Estimated by a model fitted to DFT

baddeleyite-type HfO$_2$, Be$_{Hf}$–La$_{Hf}$ center; surrogate hybrid DFT (HSE06); binding energy (positive if they attract) (Be_Hf(-2) + La_Hf(-1) → Be_Hf–La_Hf(-3)) 0.28 eV
3C-SiC, Ge$_{Si}$–P$_{Si}$ center; estimated hybrid DFT (HSE06); binding energy (positive if they attract) (Ge_Si(0) + P_Si(+1) → Ge_Si–P_Si(+1)) -0.01 eV